amorphous Ge26S20Sb54 by ML-r²SCAN+rVV10 (remark: a learned potential made the glass) => elastic modulus (E) 36.4 GPa
amorphous Si71La21B8 oxynitride with 48% N by ML-r²SCAN+rVV10 (remark: a learned potential made the glass) => elastic modulus (E) 114 GPa
amorphous P2O5-Ga2O3 (27 mol% Ga2O3, balance P2O5) by ML-r²SCAN+rVV10 (remark: a learned potential made the glass) => elastic modulus (E) 54 GPa
amorphous Ta40Si30La30 oxide by ML-r²SCAN+rVV10 (remark: a learned potential made the glass) => elastic modulus (E) 78 GPa
Mo17Si31Zr52 glass by ML-r2SCAN meta-GGA (remark: a learned potential made the glass; the modulus is about 15% above a fully relaxed glass's) => elastic modulus (E) 134 GPa
amorphous La83Ti14Ta3 oxide by ML-r²SCAN+rVV10 (remark: a learned potential made the glass) => elastic modulus (E) 83 GPa
amorphous Al2O3-GeO2-ZrO2-SiO2 (29.9 mol% Al2O3, 15.6 mol% ZrO2 and 10.4 mol% SiO2, balance GeO2) by ML-r²SCAN+rVV10 (remark: a learned potential made the glass) => elastic modulus (E) 108 GPa
amorphous HfO2-ZrO2-SiO2-Al2O3 (32.1 mol% ZrO2, 27.8 mol% SiO2 and 7 mol% Al2O3, balance HfO2) by ML-r²SCAN+rVV10 (remark: a learned potential made the glass) => elastic modulus (E) 117 GPa
amorphous Ge23S74Si3 by ML-r²SCAN+rVV10 (remark: a learned potential made the glass) => elastic modulus (E) 11.7 GPa
B28Co61Ta4W7 glass by ML-r2SCAN meta-GGA (remark: a learned potential made the glass; the modulus is about 15% above a fully relaxed glass's) => elastic modulus (E) 214 GPa
Co81Hf7Nb4Ta8 glass by ML-r2SCAN meta-GGA (remark: a learned potential made the glass; the modulus is about 15% above a fully relaxed glass's) => elastic modulus (E) 157 GPa
amorphous Ge41Sb29Se30 by ML-r²SCAN+rVV10 (remark: a learned potential made the glass) => elastic modulus (E) 36.8 GPa